Properties predicted by machine learning (not first-principles results)

* amorphous As27Te14Si6S53: an ML model of a learned potential density (d) 3.21 g/cc
* copper chromium fluoride CuCrF8 in P32, trigonal, at 300 K: ML-r²SCAN+U isotopically pure κph 1.12 W m⁻¹ K⁻¹